According to ML-r²SCAN, V2MgSn (space group Fm-3m) has an average linear thermal expansivity at T = 300 K of 13.7 ×10⁻⁶ K⁻¹.

At the ML-r2SCAN with HSE06 band edges level, Dy on Zn's site in BeZnSn2As4 (space group I-4) (in the growth that favours it most) (remark: further charges may be stable) shows a defect formation energy at mid-gap of 2.34 eV.

At the ML-r²SCAN level, La and Fr on each other's sites in FrLaNb2O7 (space group P4/mmm) (charge: 0) shows an E_f (close antisite pair) of 1.76 eV.

At the ML-r2SCAN+rVV10 level, CsLiHfPtCl8 (space group C2) shows a mh* of 11.4 m0.

At the ML model of the study of adsorption in HSE06+D4 (starting from r2SCAN's structures) level, the (100) surface of Zr3AsC (space group Cmcm) shows an adsorption energy E_ads of CO calculated using HSE06 with the D4 dispersion correction of -3.15 eV.

According to ML-r2SCAN+rVV10 with HSE06 band edges, tetragonal SnO2(100) grown on cubic LaP(100), fit 2 has a valence band offset ΔEv (positive if lower in LaP) of -3.19 eV.

According to ML-r²SCAN, the CrB/Ga2AsSb(110) contact has an interfacial energy of 1.91 J/m^2.

According to ML-HSE06 + spin-orbit coupling, ZnSe/Zn0.6875Mg0.3125S0.125Se0.875 on a (001) InP substrate (remark: this method failed a lab check) has a valence band offset ΔEv (positive if lower in Zn0.6875Mg0.3125S0.125Se0.875) of 0.33 eV.